# Machine-learning estimates for known or invented materials

ML-r2SCAN+rVV10 gives Cmce cobalt digermanide (111) covered by P4/mmm BaNb7O9(001), lattice match 3 (remark: this method failed a lab check) a work of separation of 1.23 J m⁻².
ML-r2SCAN+rVV10 gives F-43m Li2AgSb(110) covered by Fm-3m niobium carbide (100) (remark: this method failed a lab check) a work of separation of 1.05 J m⁻².
ML-r2SCAN+rVV10 gives C2/m bismuth diselenide (100) covered by Pm-3m tetrairon nitride (111) (remark: this method failed a lab check) a work of separation of 2.57 J m⁻².
ML-r2SCAN+rVV10 gives P-31m ditantalum nitride (0001) covered by C2/m Sr2Ru3O10(100) (remark: this method failed a lab check) a work of separation of 4.84 J m⁻².
ML-r2SCAN+rVV10 gives R-3m PtCoO2(01-12) on Cmcm BaPdS2(110) (remark: this method failed a lab check) a work of separation of 0.85 J m⁻².
ML-r2SCAN+rVV10 gives C2/m Hf2Te(001) covered by Fm-3m scandium monoselenide (100) (remark: this method failed a lab check) a work of separation of 0.90 J m⁻².
ML-r2SCAN+rVV10 gives Pnma antimony selenide (100) covered by P63mc zinc oxide (11-20) (remark: this method failed a lab check) a work of separation of 0.44 J m⁻².
ML-r2SCAN+rVV10 gives F-43m YNiBi(110) covered by P21/m zirconium triselenide (101) (remark: this method failed a lab check) a work of separation of 1.41 J m⁻².
ML-r2SCAN+rVV10 predicts that I4/mmm Ba2ZrS4(001) covered by P63/mmc tungsten diselenide (0001) (remark: this method failed a lab check) has a work of separation of 0.34 J m⁻².
ML-r2SCAN+rVV10 predicts that Fm-3m Ag(100) on P63/mmc MoSe2(0001) (remark: this method failed a lab check) has a work of separation of 0.76 J m⁻².
ML-r2SCAN+rVV10 gives Cmcm chromium monoboride (010) covered by I4/mcm dizirconium silicide (001) (remark: this method failed a lab check) a work of separation of 5.28 J m⁻².
ML-r2SCAN+rVV10 predicts that Pmn21 copper zinc silicon sulfide (010) covered by Fdd2 silver(III) oxide (010) (remark: this method failed a lab check) has a work of separation of 1.81 J m⁻².
ML-r2SCAN+rVV10 gives Cmcm ZrSi(010) on P41212 TeO2(110) (remark: this method failed a lab check) a work of separation of 1.99 J m⁻².
ML-r2SCAN+rVV10 predicts that P63mc beryllium oxide (11-20) covered by R-3m bismuth telluride (0001) (remark: this method failed a lab check) has a work of separation of 0.26 J m⁻².
ML-r2SCAN+rVV10 predicts that P21/c lanthanum disilicate (011) covered by P-3m1 CaMg2As2(10-11) (remark: this method failed a lab check) has a work of separation of 1.04 J m⁻².
ML-r2SCAN+rVV10 gives F-43m aluminum arsenide (110) covered by Im-3m sodium(110) (remark: this method failed a lab check) a work of separation of 0.84 J m⁻².
ML-r2SCAN+rVV10 gives P-3m1 calcium magnesium nitride (10-11) covered by Pa-3 palladium diarsenide (100), lattice match 2 (remark: this method failed a lab check) a work of separation of 0.91 J m⁻².
ML-r2SCAN+rVV10 gives P63/mmc Ti2AlN(0001) on P63/mmc WSe2(0001) (remark: this method failed a lab check) a work of separation of 1.65 J m⁻².
ML-r2SCAN+rVV10 predicts that C2/m tantalum disulfide (20-1) covered by P42/mnm iridium oxide (110) (remark: this method failed a lab check) has a work of separation of 0.80 J m⁻².
ML-r2SCAN+rVV10 gives Pm-3n V3Sn(111) covered by Pmmn Cu3Sn(100), lattice match 4 (remark: this method failed a lab check) a work of separation of 3.36 J m⁻².
ML-r2SCAN+rVV10 gives I41/a calcium molybdate (001) covered by Pnma germanium monosulfide (001) (remark: this method failed a lab check) a work of separation of 0.28 J m⁻².
ML-r2SCAN+rVV10 gives F-43m zinc sulfide (100) covered by R-3c nickel carbide (01-12), lattice match 2 (remark: this method failed a lab check) a work of separation of 2.39 J m⁻².
ML-r2SCAN+rVV10 predicts that Fd-3m LuRh2(110) on F-43m ScAuSn(110) (remark: this method failed a lab check) has a work of separation of 3.27 J m⁻².
ML-r2SCAN+rVV10 predicts that I4/mmm neodymium oxytelluride (101) covered by I4/mmm Ba2ZrO4(110) (remark: this method failed a lab check) has a work of separation of 1.12 J m⁻².